{"compound": "Pnma InSbS3(001) on P63mc ZnO(10-10)", "method": "ML-r2SCAN+rVV10 with HSE06 band edges", "Ev(InSbS₃) - Ev(ZnO) [eV]": 0.6}
{"compound": "YF₃(010) (Pnma)/Ca₂Nb₂O₇(110) (Fd3̄m)", "method": "ML-r2SCAN+rVV10 with HSE06 band edges", "Ev(YF₃) - Ev(Ca₂Nb₂O₇) [eV]": -4.2}
{"compound": "Pnma SrCaSn(100) on I-42m NiSi3P4(102)", "method": "ML-r2SCAN+rVV10 with HSE06 band edges", "Ev(SrCaSn) - Ev(NiSi₃P₄) [eV]": 0.2}
{"compound": "P21/c GeS2(001) on P-3m1 TiS2(0001)", "method": "ML-r2SCAN+rVV10 with HSE06 band edges", "Ev(GeS₂) - Ev(TiS₂) [eV]": -1.1}
{"compound": "GaAs(100) (F4̄3m)/Fe₂CdSiTe₄(010) (Pmn2₁)", "method": "ML-r2SCAN+rVV10 with HSE06 band edges", "Ev(GaAs) - Ev(Fe₂CdSiTe₄) [eV]": 0.3}
{"compound": "PaCl₅(110) (C2/c)/BaSnO₃(100) (Pm3̄m)", "method": "ML-r2SCAN+rVV10 with HSE06 band edges", "Ev(PaCl₅) - Ev(BaSnO₃) [eV]": -0.9}
{"compound": "GdAlO₃(001) (Pnma)/SiO₂(011̄1) (P3₂21)", "method": "ML-r2SCAN+rVV10 with HSE06 band edges", "remark": "4f levels left out", "Ev(GdAlO₃) - Ev(SiO₂) [eV]": 1.4}
{"compound": "R-3m RbHoO2(0001) on Pnnm RuSb2(110)", "method": "ML-r2SCAN+rVV10 with HSE06 band edges", "remark": "4f levels left out", "Ev(RbHoO₂) - Ev(RuSb₂) [eV]": -0.1}